Rough figures, taken from calculations and perturbed at random

| Crystal | Space group | Case | Theory | Remark | Result |
|---|---|---|---|---|---|
| 4H-SiC | P63mc | migration of the zinc interstitial, 2+ charge state | approximate r2SCAN | - | migration barrier (within the (0 0 1) plane) 1.4 eV |
| C54 TiSi2 | Fddd | magnesium–vacancy pair moving on the titanium sublattice | approximate r2SCAN | 2 of the search's elastic bands or relaxations gave no result, which could hide a lower path | migration barrier (in all three dimensions) 4.33 eV |
| wurtzite ZnO | P63mc | migration of the chromium interstitial, 3+ charge state, unpaired electrons: 3 | approximate HSE06 | - | migration barrier (within the (0 0 1) plane) 1.95 eV |
| zincblende GaAs | F-43m | migration of the nickel interstitial, 1+ charge state, unpaired electrons: 1 | approximate r2SCAN | - | migration barrier (in all three dimensions) 0.21 eV |
| α-quartz SiO2 | P3221 | migration of the gallium interstitial, 3+ charge state | approximate HSE06 | - | migration barrier (along [0 0 1]) 0.03 eV |
| wurtzite BeO | P63mc | scandium–vacancy pair moving on the beryllium sublattice, 1- charge state | approximate r2SCAN | - | migration barrier (within the (0 0 1) plane) 2.45 eV |
| bulk 2H-MoS2 | P63/mmc | chlorine–vacancy pair moving on the sulfur sublattice, 1+ charge state | approximate r2SCAN | In r2SCAN, at the highest saddle, a mostly empty level lies below the host's valence edge, so the defect may not quite hold this charge there | migration barrier (within the (0 0 1) plane) 3.3 eV |
| diamond-cubic Ge | Fd-3m | migration of the zinc interstitial, 2+ charge state | approximate HSE06 | - | migration barrier (in all three dimensions) 0.32 eV |
| anatase TiO2 | I41/amd | migration of the copper interstitial, 2+ charge state, unpaired electrons: 1 | approximate r2SCAN | - | migration barrier (in all three dimensions) 0.65 eV |
| zincblende GaP | F-43m | migration of the nitrogen interstitial, neutral charge state, unpaired electrons: 1 | approximate r2SCAN | - | migration barrier (in all three dimensions) 1.45 eV |
| orthorhombic YF3 | Pnma | migration of the oxygen interstitial, 2- charge state | approximate r2SCAN | - | migration barrier (within the (1 0 0) plane) 1.23 eV |
| rocksalt MgO | Fm-3m | cadmium–vacancy pair moving on the magnesium sublattice, 2- charge state | approximate HSE06 | - | migration barrier (in all three dimensions) 1.72 eV |